Calculated results with some random noise added

approximate HSE06 predicts that one Ta atom in place of a host Hf atom paired with an interstitial O atom at nearest-neighbour distance in HfZrO4 (Pc) (an ordered alloy) (remark: the host may rearrange around Ta_Hf–O_i(-7); Ta_Hf–O_i(-7) may not be converged; some electrons of Ta_Hf–O_i(-7) may be the host's own; some electrons of Ta_Hf(-4) may be the host's own) has a binding energy evaluated at the conduction band's bottom of -0.11 eV. approximate HSE06 predicts that the Zr_Si-Cu_i pair in α-quartz SiO2 has a reaction energy gain for Zr_Si(0) + Cu_i(+1) → Zr_Si–Cu_i(+1) of 0.56 eV. approximate HSE06 predicts that a complex of the Zr_Hf substitutional defect and Ta occupying one Hf site at nearest-neighbour separation in o-HfO2 (Pca21) has a binding energy (positive if they attract) (between neutral defects) of 0.26 eV. approximate HSE06 predicts that Ge on the Al site paired with the N vacancy in wurtzite AlN has a binding energy (attraction positive) for Ge_Al(-1) + v_N(-1) → Ge_Al–v_N(-2) of 2.78 eV. approximate HSE06 gives a vacancy on the Se site beside a Mo atom occupying a W site in 2H-WSe2 (P63/mmc) a binding energy (Fermi level at the conduction band's bottom) of 0.41 eV. approximate HSE06 gives a complex of a C atom occupying a N site and Li on the Ga site in wurtzite GaN (remark: C_N–Li_Ga(+5) can rearrange into a lower defect; C_N–Li_Ga(+5) may not be converged; C_N–Li_Ga can rearrange into a lower defect; the host may rearrange around C_N(+3)) a pair binding energy at total charge +5 of 6.22 eV. approximate HSE06 gives N on O's site next to N on O's site in rock-salt MgO a reaction energy gain for N_O(+1) + N_O(+2) → N_O–N_O(+3) of 4.02 eV. approximate HSE06 predicts that a complex of substitutional Y on the Ti site and interstitial H at nearest-neighbour separation in anatase TiO2 has a E_B (neutral) of 2.7 eV. approximate HSE06 predicts that the oxygen vacancy paired with the oxygen vacancy in alpha-Al2O3 has an association energy for v_O(-1) + v_O(0) → v_O–v_O(-1) of 0.86 eV. approximate HSE06 gives the 1NN complex of La occupying one Zr site with La occupying one Zr site in ZrSiO4 (I41/amd) a binding energy of the pair in charge state -1 of -0.06 eV. approximate HSE06 gives a S_C substitution beside gallium replacing a silicon atom in 4H-SiC (P63mc) a complex binding energy for total charge 0 of 0.9 eV. approximate HSE06 predicts that the N_C-O_C complex in diamond has a complex binding energy, N_C(+1) + O_C(0) → N_C–O_C(+1) of 2.88 eV. approximate HSE06 gives N at an O site beside Al at a Ge site in hexagonal GeO2 (remark: Al_Ge–N_O(+2) has rearranged away from the named sites; the host may rearrange around Al_Ge–N_O(+2); the host may rearrange around N_O(+2)) a binding energy (positive if they attract) (Al_Ge(0) + N_O(+2) → Al_Ge–N_O(+2)) of 1.77 eV. approximate HSE06 gives Mg at a site normally held by Si and substitutional Hf on the Si site on neighbouring sites in β-Si3N4 a binding energy for Hf_Si(0) + Mg_Si(-1) → Hf_Si–Mg_Si(-1) of 0.27 eV. approximate HSE06 gives Be in place of one B atom next to a S atom occupying a N site in BN (F-43m) a binding energy (positive if they attract) (between neutral defects) of 5.76 eV. approximate HSE06 predicts that the first-neighbour pair formed by the Si-on-Hf substitution and a vacancy on the Hf sublattice in zircon-type HfSiO4 (remark: the host may rearrange around Si_Hf–v_Hf(+3); the host may rearrange around v_Hf(+2)) has an energy gain upon Si_Hf(+1) + v_Hf(+2) → Si_Hf–v_Hf(+3) of 1.89 eV. approximate HSE06 predicts that N on O's site next to Si on Al's site in rhombohedral LaAlO3 has a reaction energy gain for N_O(-1) + Si_Al(+1) → N_O–Si_Al(0) of 0.57 eV. approximate HSE06 gives Sn substituting for Ga with the V_Ga defect as its nearest neighbour in zinc-blende GaAs (remark: Sn_Ga–v_Ga can rearrange into a lower defect; v_Ga can rearrange into a lower defect) a binding energy at E_F = the conduction band's bottom of 0.93 eV. approximate HSE06 predicts that a nearest-neighbor pair of a vacant O site and Hf at a La site in hexagonal La2O3 (P-3m1) has a binding energy (positive if they attract) (Hf_La(+1) + v_O(+2) → Hf_La–v_O(+3)) of 0.69 eV. approximate HSE06 predicts that a nearest-neighbor pair of a H_i interstitial and Sc at a Zr site in monoclinic ZrO2 has a binding energy for E_F pinned at the conduction band's bottom of -0.16 eV. approximate HSE06 predicts that Sn on In's site next to Sn on In's site in crystalline InGaZnO4, with Ga and Zn ordered in rows has a binding energy (positive if they attract) (Fermi level at the conduction band's bottom) of -0.64 eV. approximate HSE06 gives Zn on In's site next to a vacancy of In in bixbyite In2O3 (remark: Zn_In–v_In(-4) may not be converged) a binding energy of the pair in charge state -4 of -0.56 eV. approximate HSE06 gives a vacancy on the O site beside Sn substituting for Zn in wurtzite ZnO (P63mc) (remark: Sn_Zn–v_O(+4) may not be converged) an energy gain upon Sn_Zn(+2) + v_O(+2) → Sn_Zn–v_O(+4) of -1.87 eV. approximate HSE06 gives a single B atom replacing Si with one Pt atom in place of a host Si atom as its nearest neighbour in silicon a binding energy (positive if they attract) (between neutral defects) of 0.84 eV.